Crystal; Symmetry; Case; Method; Surface energy σ [J m-2]
Sc8Ti9YSb36; R-3m; (01-18) surface; ML-DFT (r2SCAN); 0.69
Cr-Ru-Ir compound CrRuIr4; P-1; (110) surface plane; ML-DFT (r2SCAN); 2.90
(11-20)-oriented Hf6Sb2Te surface; P-62m; -; ML-DFT (r2SCAN); 1.25
Na5Mg3SbN; P4mm; (111) surface; ML-DFT (r2SCAN); 0.34
Sr3Zn5Pt4O16 (strontium zinc platinum oxide); P2; (010) surface plane; ML-DFT (r2SCAN); 1.39
Mo5PtN2; Immm; (121) surface; ML-DFT (r2SCAN); 2.29
La-Mg-Ag compound LaMgAg2; Fm-3m; (110) surface plane; ML-DFT (r2SCAN); 0.82
La-Zn-Al compound La2Zn5Al3; Ibam; (110) surface plane; ML-DFT (r2SCAN); 1.24